At the ML-r2SCAN+rVV10 with HSE06 band edges level, PtAl(110)/ZnPdF₆(01-12) (remark: this method failed a lab check) shows an electron barrier height of 0.68 eV.
At the ML-r2SCAN+rVV10 with HSE06 band edges level, P63/mmc Ru(10-10) on R-3m MgCN2(01-12) (remark: this method failed a lab check) shows an electron barrier height of 2.35 eV.
At the ML-r2SCAN+rVV10 with HSE06 band edges level, potassium(100)/4H silicon carbide (0001)A (remark: this method failed a lab check) shows an electron barrier height of 1.92 eV.
At the ML-r2SCAN+rVV10 with HSE06 band edges level, Ru₄Si₃(010)/magnesium oxide (100), fit 2 (remark: this method failed a lab check) shows an electron barrier height of 3.63 eV.
According to ML-r2SCAN+rVV10 with HSE06 band edges, TaIr₃(110)/cubic perovskite cesium tantalate (110), fit 2 (remark: this method failed a lab check) has an electron barrier height of -0.01 eV.
At the ML-r2SCAN+rVV10 with HSE06 band edges level, Pnma Ni2Si(100) on Pmc21 InGaN2(100) [wurtzite (11-20)] (remark: this method failed a lab check) shows an electron barrier height of 0.06 eV.
According to ML-r2SCAN+rVV10 with HSE06 band edges, aluminum diboride (10-11)/scandium oxysulfide (0001) (remark: this method failed a lab check) has an electron barrier height of 0.64 eV.
According to ML-r2SCAN+rVV10 with HSE06 band edges, LaRh(001)/triclinic HZO(110) [baddeleyite (110)], fit 2 (remark: this method failed a lab check) has an electron barrier height of 1.22 eV.
At the ML-r2SCAN+rVV10 with HSE06 band edges level, P-3m1 NiTe2(0001) on P-3m1 MgCl2(0001) (remark: this method failed a lab check) shows an electron barrier height of 2.64 eV.
At the ML-r2SCAN+rVV10 with HSE06 band edges level, Pm-3m CuAu3(111) on F-43m BeTe(110) (remark: this method failed a lab check) shows an electron barrier height of 1.53 eV.
At the ML-r2SCAN+rVV10 with HSE06 band edges level, tantalum disilicide (0001)/dicalcium germanide (100) (remark: this method failed a lab check) shows an electron barrier height of 0.34 eV.
At the ML-r2SCAN+rVV10 with HSE06 band edges level, Fm-3m YP(100) on R-3c Al2O3(11-23) (remark: this method failed a lab check) shows an electron barrier height of 4.12 eV.
According to ML-r2SCAN+rVV10 with HSE06 band edges, scandium trialuminide (111)/AlGaAs₂(112) [zincblende (110)] (remark: this method failed a lab check) has an electron barrier height of 0.76 eV.
According to ML-r2SCAN+rVV10 with HSE06 band edges, silver(111)/antimony triiodide (0001) (remark: this method failed a lab check) has an electron barrier height of 0.05 eV.
According to ML-r2SCAN+rVV10 with HSE06 band edges, Pd₃S(001)/aluminum antimonide (111)A, fit 2 (remark: this method failed a lab check) has an electron barrier height of 1.00 eV.
According to ML-r2SCAN+rVV10 with HSE06 band edges, Ti₂AlN(0001)/barium fluoride (111) (remark: this method failed a lab check) has an electron barrier height of 1.72 eV.